Estimated by a model fitted to DFT

NaCl-type PaAs(100)/H-phase Ti2AlN(0001)
functional: ML-predicted r2SCAN+rVV10
work of separation: 3.19 J/m²